Sr12PdSn5O24 (P-1) by ML-GW (G₀W₀@r²SCAN) => predicted least direct gap 3.88 eV
triclinic BiSc₂K₉O₉ (P1) by ML-r2SCAN => elastic constant (C12) 26 GPa
hexagonal PdRh₇ (P6̄m2) by ML-r2SCAN => reflectance (550 nm) 79.7 %
triclinic Al₃CaAs₃O₁₁ (P1̄) by ML-r2SCAN => longitudinal sound speed 6.28 km/s
ZrTiIr2Pd2 (C2) by ML-r2SCAN => rms Fermi velocity 3.87 ×10⁵ m/s
orthorhombic In₅Pd₄Sr₂ (Immm) by ML-r2SCAN => reflectance (650 nm) 65.2 %
tetragonal Bi₂ZnLa (P4/nmm) by ML-r²SCAN+rVV10 => interband ε2 (2 eV) 25.5
tetragonal CoCa₄O₆ (P4̄b2) by ML-r2SCAN => highest polar longitudinal frequency 652 cm-1